Surrogate-model predictions (not simulated directly):

According to ML-HSE06+SOC, the Al0.5Ga0.5As0.625Sb0.375/InGaSb (In content 31.25%) heterojunction on a (001) InP substrate (remark: this method failed a lab check) has a ΔEc (In0.3125Ga0.6875Sb relative to Al0.5Ga0.5As0.625Sb0.375) of -0.18 eV. According to ML-hybrid DFT (HSE06), Ba2La3Te4Rh2O16 (space group P-1) has a predicted Eg of 1.53 eV. At the ML-HSE06+SOC level, the In0.875Ga0.125As0.8125P0.1875/Cd0.375Mg0.625S0.125Se0.6875Te0.1875 heterojunction on a (001) In0.625Al0.375As substrate (remark: this method failed a lab check) shows a ΔEv (In0.875Ga0.125As0.8125P0.1875 relative to Cd0.375Mg0.625S0.125Se0.6875Te0.1875) of 0.92 eV. According to ML-r2SCAN+rVV10 with HSE06 band edges, a Sn(100)/WO3(010) stack has an n-type Schottky barrier of 0.01 eV. According to ML-r2SCAN+rVV10 with HSE06 band edges, hexagonal Hf(0001)/tetragonal AlGaAs2(100) [zincblende (110)] (remark: this method failed a lab check) has an n-type Schottky barrier of 0.66 eV. At the ML-DFT (r2SCAN) level, Zn in Ru at 550 K shows a Gibbs free energy of grain boundary segregation of -0.47 eV. At the ML-DFT (r2SCAN) level, a neutral nitrogen monovacancy in Ca2NbN3 (space group C2/c, No. 15) (N-rich conditions) shows a defect formation enthalpy ΔHf of 3.42 eV. At the ML-r2SCAN+rVV10 level, melt-quenched amorphous HfLuOx (Hf:Lu = 74:26) (remark: a learned potential made the glass) shows a modulus of elasticity of 142 GPa. According to ML-hybrid DFT (HSE06), Ba3Te3PbS (space group Cmcm) has a predicted Eg of 1.77 eV. At the ML-DFT (r2SCAN) level, Ba6SrCa2 (space group I4mm) shows a resistivity ρ at 300 K of 68 μΩ-cm. According to ML-r2SCAN+rVV10, monolayer WSe2 on Ru(0001) has an ideal work of separation (unrelaxed) of 1.30 J m⁻². According to ML-r2SCAN+rVV10 with HSE06 band edges, Fd-3m TiW(110) [bcc (110)] on I-42d CuAlS2(101) (remark: this method failed a lab check) has an n-type Schottky barrier of 1.42 eV. At the ML-hybrid DFT (HSE06) level, a (100) slab of C10H7ClN4O7 (space group P-1, No. 2) (from the bulk band edges) shows an ionization potential (IP) of 7.06 eV. At the ML-hybrid DFT (HSE06) level, ordered Hf0.125Zr0.875O2 (space group Cm, No. 8) shows a high-frequency relative permittivity of 4.49. According to ML-DFT (r2SCAN), CaLa3V4O16 (space group P-4m2, No. 115) (remark: without LO-TO splitting) has a top zone-centre optical mode of 888 1/cm. At the ML-r2SCAN+rVV10 level, P-3m1 SrMg2Sb2(0001) on Fddd TiSi2(001) (remark: this method failed a lab check) shows a work of separation per unit area of 1.39 J m⁻².